Formula; Space group; Method; Intraband plasma frequency [eV]
Sn2Ge2Ir5Rh5Au2; C2; ML-r2SCAN; 3.14